Output of a DFT surrogate for materials that may not exist.

Compound, Functional, ΔG_seg (bulk → GB) [eV]
Se-doped Al at 750 K, ML-r2SCAN, -0.88
Be-doped Co at 650 K, ML-r2SCAN, -0.32